Calculated results with some random noise added

## monoclinic HfO2, complex of a S atom occupying an O site and a H atom at an interstitial site
approximate HSE06 results
remark: S_O–H_i(+5) may not be converged; a level of S_O–H_i may be missing
+5/+3 thermodynamic level (from VBM): 1.75 eV

## α-Al2O3, substitutional Zn on the Al site and an empty O lattice site side by side
approximate HSE06 results
energy of the +2/+1 transition above the valence band top: 0.44 eV

## HfZrO4 in Pc, nearest-neighbor pair of a V_Zr vacancy and a W_Hf substitution, an ordered alloy
approximate HSE06 results
remark: some electrons of W_Hf–v_Zr(-7) may be the host's own; W_Hf–v_Zr(-7) may not be converged; a level of W_Hf–v_Zr may be missing
transition level above valence band (-4/-7): 5.05 eV

## C-type Y2O3, substitutional Ca on the Y sublattice next to a N atom occupying an O site
approximate HSE06 results
remark: the host may rearrange around Ca_Y–N_O(+5); Ca_Y–N_O(+5) may not be converged
transition level for +5/+3 relative to the VBM: 0.32 eV

## β-Ga2O3, substitutional iron on the gallium sublattice paired with substitutional nitrogen on the oxygen sublattice
approximate HSE06 results
remark: Fe_Ga–N_O(+2) has rearranged away from the named sites; the host may rearrange around Fe_Ga–N_O(+2)
transition level above valence band (+2/+1): 0.76 eV

## diamond cubic Si in Fd-3m, As_Si-Si_i complex
approximate HSE06 results
remark: As_Si–Si_i(0) has rearranged away from the named sites
+1/0 level relative to the VBM: 0.63 eV

## m-ZrO2, single O vacancy as a nearest neighbour of the V_O defect
approximate HSE06 results
remark: at or just beyond a band edge in HSE06
ε(-2/-3) referenced to the valence band edge: 5.04 eV

## h-BN in P63/mmc, Al at a B site paired with Si on the B site
approximate HSE06 results
transition level above valence band (+1/0): 3.18 eV

## 4H-SiC in P63mc, Al substituting for Si paired with a missing Si atom
approximate HSE06 results
remark: Al_Si–v_Si(-1) can rearrange into a lower defect; Al_Si–v_Si can rearrange into a lower defect
-1/-2 ionization level above the VBM: 1.42 eV

## zircon-type HfSiO4, Hf monovacancy and substitutional F on the O site side by side
approximate HSE06 results
remark: the host may rearrange around F_O–v_Hf(+2); a lower state of F_O–v_Hf(+2) may be missing; the host may rearrange around F_O–v_Hf(+1)
+2/+1 charge-state transition energy above the VBM: 0.85 eV

## wurtzite AlN, Li on Al's site next to Si on Al's site
approximate HSE06 results
ε(+1/0) above the valence band maximum: 0.72 eV

## diamond, As on C's site next to S on C's site
approximate HSE06 results
remark: As_C–S_C(0) has rearranged away from the named sites; the host may rearrange around As_C–S_C(0); As_C–S_C(-1) has rearranged away from the named sites; the host may rearrange around As_C–S_C(-1)
location of ε(0/-1) above the valence band edge: 3.11 eV

## B4 ZnO, Cu on Zn's site
approximate HSE06 results
remark: at or just beyond a band edge in HSE06
0/-1 ionization level above the VBM: 2.82 eV

## β-Si3N4, vacant N site and substitutional Hf on the Si site on neighbouring sites
approximate HSE06 results
transition level for +1/0 relative to the VBM: 1.96 eV

## zinc-blende GaP, one S atom in place of a host P atom immediately neighbouring O occupying one P site
approximate HSE06 results
remark: the host may rearrange around O_P–S_P(0)
ε(+2/0) above the valence band maximum: 0.85 eV

## zircon, ZrSiO4, one Al atom in place of a host Si atom immediately neighbouring Al at a site normally held by Si
approximate HSE06 results
remark: the host may rearrange around Al_Si–Al_Si(+1)
location of ε(+1/0) above the valence band edge: 0.41 eV